Estimates, from a fitted model

For each compound: ML-estimated fundamental band gap [eV]; ML-estimated volume per atom [Å³]; ML-estimated room-temperature thermal conductivity [W/m·K]; ML-estimated Debye characteristic temperature [K]
K4Ta2S11 | 2.5, 26.0, 1.19, 191
RbNiI3 | 1.5, 35.3, 0.67, 121
Cu3CsNa2O6 | 1.4, 16.03, 3.00, 266
LaAlSe3 | 2.1, 25.0, 0.97, 249
Sr2GeO4 | 5.1, 15.02, 2.61, 401
orthorhombic Ho0.25Lu0.75ScO3 (No. 62) | 5.8, 12.14, 2.23, 501
Al0.11In0.89P | 1.6, 24.8, 12.6, 313
Y5AgS8 | 2.5, 22.9, 1.87, 295
Li3BiSb4P6Se21 | 1.5, 25.5, 0.88, 180
K6PS5Br | 3.3, 29.6, 0.74, 204
Ni0.75Zn0.25O | 3.6, 9.37, 10.8, 554
Cs4Sn3PbBr12 | 1.8, 39.3, 0.376, 132
hexagonal Cu3AsSe4Br (No. 186) | 1.3, 22.5, 1.20, 216
LaCd3Sb3 | 0.14, 29.9, 1.47, 193
Hg0.91Al0.09O2 | 2.5, 15.18, 1.74, 189
Al0.56Hf0.027Zr0.003B0.41N | 5.2, 9.96, 11.8, 867
Cd3P2TeO10 | 4.2, 13.19, 1.48, 333
Cs1.9Ag0.1HgSe2H4O2 | 2.2, 20.6, 0.61, 141
AgCuIn1.9Al0.1Se4 | 1.1, 25.6, 1.34, 195
TlAgS2 | 1.3, 25.0, 1.06, 169
Dy1.92La0.08S3 | 2.6, 22.2, 1.55, 292
Sr2(CN2)F2 | 4.9, 16.67, 2.87, 287
In2SnTe3 | 0.46, 31.1, 0.57, 168
Ca3Lu2P6O21 | 7.7, 12.52, 2.79, 467